Crystal  Theory  Remark  Young's modulus [GPa]
glassy La56Se28Ti16  ML-r2SCAN+rVV10  a learned potential made the glass  43.5